Estimates for ideal, clean interfaces

At the estimated r²SCAN+rVV10 level, Pd (111) on a Ta2B (101) (CuAl2 structure) substrate (remark: this method has passed no lab check, and failed one on pairs that react) shows an interfacial work of separation of 4.91 J m-2.
According to estimated r²SCAN+rVV10, R-3c LaCuO3 (01-12) on top of P63/mmc Ti2AlC (0001) has an interfacial work of separation of 8.94 J m-2.
According to estimated r²SCAN+rVV10, Cmcm Zr3AlN (021) on top of I4/mmm Ba2HfS4 (001) (remark: this method failed a lab check: work of separation) has an interfacial work of separation of 1.33 J m-2.
At the estimated r²SCAN+rVV10 level, Pnnm PtGe2(010) on Pnma Ni2Ge(101) shows an interfacial work of separation of 2.47 J m-2.
According to estimated r²SCAN+rVV10, Fm-3m Ag (110) on top of P-421m BaTe3 (100) (remark: this method failed a lab check: work of separation) has an interfacial work of separation of 1.35 J m-2.
At the estimated r²SCAN+rVV10 level, P63/mmc V2AlC (0001) on top of Pnma YAlO3 (100) (remark: this method failed a lab check: work of separation) shows an interfacial work of separation of 2.25 J m-2.
At the estimated r²SCAN+rVV10 level, In (101) on a KTaO3 (110) (cubic perovskite structure) substrate (remark: this method failed a lab check: a work of adhesion's change between two substrates) shows an interfacial work of separation of 0.62 J m-2.
At the estimated r²SCAN+rVV10 level, Ni (111) on a Li2CO3 (001) (zabuyelite structure) substrate (remark: this method failed a lab check: a work of adhesion's change between two substrates) shows an interfacial work of separation of 0.5 J m-2.